Values estimated by a neural network:

With an ML model of the study of a defect (r2SCAN+rVV10, against HSE06's band edges), we obtain for scandium substituting for indium in InGa2As3 in Cc (remark: further charges may be stable) a defect's formation energy in mid-gap, under the growth that favours it of 1.52 eV.
Calculations on an antimony self-interstitial in HoSbO4 in I41/amd (optimal growth conditions for forming the defect) with ML-r2SCAN with HSE06 band edges (remark: further charges may be stable) yield a formation energy with Fermi level in mid gap of 3.05 eV.
With ML-r2SCAN+rVV10 with HSE06 band edges, we obtain for interstitial H in ZnAlSbTe in R3m (in the growth that favours it most) (remark: further charges may be stable) a formation energy with Fermi level in mid gap of 1.67 eV.
Calculations on chlorine substituting for oxygen in SrCa5O6 in C2/m (optimal growth conditions for forming the defect) with ML-r2SCAN with HSE06 band edges (remark: further charges may be stable) yield a formation energy with Fermi level in mid gap of 0.53 eV.